Properties predicted by machine learning for possibly hypothetical materials

Crystal	Symmetry	Case	Functional	Remark	Result
GaAs0.9375Sb0.0625/Zn0.625Mg0.375Se on Zn0.625Mg0.375Se(001)	-	-	ML-HSE06+SOC	this method failed a lab check	valence band step from Zn<sub>0.625</sub>Mg<sub>0.375</sub>Se to GaAs<sub>0.9375</sub>Sb<sub>0.0625</sub> 1.37 eV
LiAuS<sub>2</sub>	P-62m	N incorporated on the S sublattice (N<sub>S</sub>)	ML-r2SCAN with HSE06 band edges	further charges may be stable	(1+/0) CTL above the VBM 0.45 eV
Ge(111)–RuZn<sub>3</sub> interface	-	-	ML-r2SCAN with HSE06 band edges	this method failed a lab check	n-type Schottky barrier 0.65 eV
glassy Co<sub>77</sub>Hf<sub>11</sub>P<sub>12</sub>	-	-	ML-r2SCAN	a learned potential made the glass; the modulus is about 15% above a fully relaxed glass's	tensile modulus 156 GPa
amorphous Si66Al21Co13 oxide	-	-	ML-r2SCAN with HSE06's shift	a learned potential made the glass; this method failed a lab check	estimated Tauc-plot optical bandgap 4.95 eV
Ba<sub>5</sub>Cu<sub>2</sub>Pt<sub>5</sub>Au<sub>2</sub>	C2	-	ML-r2SCAN	-	compression modulus 65 GPa
La<sub>0.54</sub>Si<sub>0.3</sub>Al<sub>0.16</sub>O<sub>1.65</sub> glass	-	-	ML-r2SCAN	a learned potential made the glass	energy of formation (E<sub>form</sub>) -3.43 eV per atom
Sr7Al13Fe2Sb4	R3m	-	ML-PBEsol	-	shear elastic modulus 35.4 GPa
ErYAl<sub>2</sub>O<sub>6</sub>	Pmc2<sub>1</sub>	H interstitial (H<sub>i</sub>)	an ML model of the study of a defect (r2SCAN, against HSE06's band edges)	further charges may be stable	ΔH<sub>f</sub> of the defect at E<sub>F</sub> = E<sub>VBM</sub> + E<sub>g</sub>/2 in its most favorable growth limit 2.32 eV
In2BAs3	I-4m2	B and In on each other's sites, charge: 0	ML-r2SCAN+rVV10	-	formation energy of a close antisite pair 1.08 eV
MnV6Cu2	Amm2	-	ML-r2SCAN	-	estimated band-gap energy 0.00 eV
Si<sub>0.52</sub>B<sub>0.24</sub>Na<sub>0.19</sub>Li<sub>0.05</sub>O<sub>1.52</sub> glass	-	-	ML-r2SCAN+rVV10	a learned potential made the glass	formation energy relative to the pure elements -2.76 eV per atom